# Neural-network predictions for known or invented materials (not first-principles results)

* film of Pd(111) (Fm-3m) on SrGa4O7(100) (C2/c): ML-r2SCAN+rVV10 (remark: this method failed a lab check) interface separation energy 1.8 J m-2
* film of SnF3(100) (Fm-3m) on CuInSe2(101) (I-42d), lattice match 2: ML-r2SCAN+rVV10 (remark: this method failed a lab check) interface separation energy 0.3 J m-2
* film of Hf5Ge3(10-10) (P63/mcm) on SrBi2Ta2O9(110) (Cmc21): ML-r2SCAN+rVV10 (remark: this method failed a lab check) interface separation energy 3.6 J m-2
* film of CoSi2(110) (Fm-3m) on CaCO3(10-14) (R-3c): ML-r2SCAN+rVV10 (remark: this method failed a lab check) interface separation energy 0.6 J m-2
* R-3m PdCoO2(0001) on Pm-3m NbRh3(111): ML-r2SCAN+rVV10 (remark: this method failed a lab check) interface separation energy 5.4 J m-2
* film of ZnAl2Te4(100) (I-4) on TiO2(100) (P42/mnm), lattice match 2: ML-r2SCAN+rVV10 (remark: this method failed a lab check) interface separation energy 0.2 J m-2
* Pbcn Rh2S3(100) on Fm-3m Cu(100), fit 3: ML-r2SCAN+rVV10 (remark: this method failed a lab check) interface separation energy 2.1 J m-2
* film of LiC(011) (Immm) on Bi2Te3(0001) (R-3m): ML-r2SCAN+rVV10 (remark: this method failed a lab check) interface separation energy 0.2 J m-2